Surrogate-model predictions

ML-HSE06 gives As on O's site next to Y on Hf's site in HfO2 in Pca21 (remark: shallow levels aren't counted) an E(2-/0) - E_VBM of 2.77 eV.